Estimates for ideal, clean interfaces

crystal, theory, work of separation [J m⁻²]
C2/m NbTe2(20-1) on P-6m2 MoP(10-10), ML-r²SCAN+rVV10, 0.6
cubic Cu₃TaSe₄(110)/orthorhombic KAuO₂(001) interface, ML-r²SCAN+rVV10, 0.3